Predictions of a model fitted to DFT for materials that may not exist (not simulated directly).

When cubic ordered CsRbNa₁.₅Li₀.₅Ge₃S₃ in Im3̄m, cubic is calculated with ML-r²SCAN, the predicted electronic band gap is 1.46 eV.